Machine-learning estimates, not calculations

[surrogate HSE] monoclinic HfO2 (P21/c), interstitial Mn next to interstitial N: binding energy (positive if they attract) (Mn_i(0) + N_i(-3) → Mn_i–N_i(-3)) = 0.56 eV